# Output of a DFT surrogate for materials that may not exist

- Fm-3m Al(110) on P-4m2 InGaAs2(112) [zincblende (110)]: ML-r²SCAN+rVV10 with HSE06 band edges (remark: this method failed a lab check) Ec − EF at the interface 0.11 eV
- Pbam PbZrO3(100) on R3m BaTiO3(11-20): ML-r²SCAN+rVV10 with HSE06 band edges VBM of PbZrO3 relative to BaTiO3 1.62 eV
- triclinic Cs3Ge11Te6Rh3Se14 (P-1, triclinic): ML-HSE06 predicted VBM–CBM gap 1.34 eV
- TiAl(101) on a GdNbO4(22-1) substrate: ML-r²SCAN+rVV10 with HSE06 band edges (remark: this method failed a lab check; 4f levels left out) Ec − EF at the interface 0.94 eV
- orthorhombic Sr6La4Sn20Rh25 (Fmmm, orthorhombic): ML-r2SCAN bulk resistivity at room temperature 59 uOhm cm
- (213)-oriented C11b TaNi2 surface: ML-RPBE energy of nitrogen adsorption with the revised Perdew–Burke–Ernzerhof (RPBE) functional -1.33 eV
- glassy Si0.46P0.36Na0.18O1.91: ML-r²SCAN with HSE06's shift (remark: a learned potential made the glass; this method failed a lab check) predicted optical band gap (Tauc) 7.23 eV
- orthorhombic LaMoGa4 (Cmcm, orthorhombic): ML-r2SCAN formation enthalpy -0.40 eV per atom